glassy tin-silver (79 at.% Sn and 21 at.% Ag) / ML-r2SCAN+rVV10 (remark: a learned potential made the glass) / formation energy: 0.13 eV/atom
Ir(111)/TeO2(101) / ML-r2SCAN+rVV10 with HSE06 band edges / n-type SBH: 2.00 eV
single-layer BiOBr supported on TaN(100) / ML-r2SCAN+rVV10 with HSE06 band edges (remark: this method failed a lab check) / n-type SBH: -0.81 eV
Ge2Sb2Te5(0001) [P-3m1] with a ThS2(100) [Pnma] overlayer / ML-r2SCAN+rVV10 (remark: this method failed a lab check) / work of separation: 0.26 J/m^2
orthorhombic Nb-Pd-Ga compound Nb2PdGa2(100) surface [Immm] / ML-r2SCAN / electron work function: 4.41 eV
Y3BiO7 [P-1], Cl on O's site / ML-HSE06 (remark: further charges may be stable) / (1+/0) CTL above the VBM: 2.41 eV
orthorhombic Ca-Zr-Ni-Ga compound CaZr2Ni4Ga4 [Immm] / ML-r2SCAN / compression modulus: 121 GPa
rhombohedral SbAgTeSe [R-3m] / ML-HSE06 / clamped-ion dielectric permittivity ε(∞): 21.3
tetragonal Sr-La-Ir compound SrLa5Ir4 [P4/mmm] / ML-r2SCAN / modulus of rigidity: 19.0 GPa
single-layer GaS supported on Ir(100) / ML-r2SCAN+rVV10 / energy per unit area to separate the interface into unrelaxed slabs: 1.44 J/m^2
rhombohedral Li4Y3GaTe8 (lithium yttrium gallium telluride) [R-3m] / ML-r2SCAN+rVV10 / modulus of rigidity: 19.4 GPa
monoclinic C15H17BrN2O4 [P2_1] / ML-HSE06 with spin-orbit coupling where it matters, over all directions / average electron effective mass: 7.4 m_e
orthorhombic AsSb3O6(041) surface [Cmc2_1] / ML-r2SCAN / ionization potential (IP): 6.05 eV
orthorhombic CuV2O6 (copper vanadium oxide) [Pbcn] / ML-r2SCAN+U (remark: without LO-TO splitting) / ω_max(Γ): 925 cm^-1
Cd3(CO3)2 [R-3c] / ML-HSE06 / predicted band gap E_g: 3.73 eV
Al(001)/Sr2TiO4(001) / ML-r2SCAN+rVV10 with HSE06 band edges / n-type SBH: -0.16 eV
Y4Sc3Ga9As16 [Cmme] / ML-r2SCAN / Drude plasma frequency: 1.44 eV
monoclinic FeNbO4 (iron niobium oxide) [C2/c] / ML-r2SCAN / isotropic average of the lattice thermal conductivity tensor at 300 K without isotopic disorder (phonon Boltzmann equation, r2SCAN meta-GGA): 5.8 W/(m·K)
film of VAu2 on InAs(001) / ML-r2SCAN / interfacial energy: 0.66 J/m^2
Fe(110)/BeAl2O4(101) / ML-r2SCAN+rVV10 with HSE06 band edges / n-type SBH: 4.28 eV
Sc2Sn2Se [R-3m] / ML-r2SCAN / modulus of rigidity: 26.5 GPa
CuTi(PO4)2 [P1] / ML-r2SCAN / compression modulus: 98 GPa
interface of Ga0.625In0.375As with GaSb0.1875As0.8125 on InP(001) / ML-HSE06 + SOC (remark: this method failed a lab check) / CBO (second layer relative to the first layer): 0.21 eV
hexagonal Lu3WO9B(11-20) surface [P6_3], from the bulk band edges / ML-r2SCAN / ionization potential (IP): 6.12 eV
rhombohedral Th-Tl compound ThTl6(11-20) surface [R-3] / ML-r2SCAN / E_surf: 0.45 J/m^2
tetragonal TaLaNaKO5 [P4/nmm] / ML-HSE06 / static dielectric constant ε_0: 13.3
hexagonal TiPtAs (titanium platinum arsenide) [P-6m2] / ML-r2SCAN / modulus of rigidity: 47.7 GPa
Sn16.1Al14.6Zn7.7O61.7 glass / ML-r2SCAN+rVV10 (remark: a learned potential made the glass) / ρ: 5.33 g/cm3
interface of KTaO3 with NaNbO3 on BiInO3(001) / an ML model of a dielectric-dependent hybrid + SOC (remark: this method failed a lab check) / CBO (second layer relative to the first layer): -0.50 eV
tetragonal Ba-Pd-Pt-Hf compound Ba2Pd3PtHf4 [P4/mmm] / ML-r2SCAN / Drude plasma frequency: 3.22 eV
amorphous P54Ta46 oxide / ML-r2SCAN+rVV10 (remark: a learned potential made the glass) / elastic modulus (E): 69 GPa
tetragonal La2Pt2Ge (lanthanum platinum germanide) [P4/mbm] / ML-r2SCAN / modulus of rigidity: 26.9 GPa